1. Mg2AuGaSe4 (I-42m), (001) surface, from the bulk band edges: ML-r²SCAN+rVV10 ionization potential 6.5 eV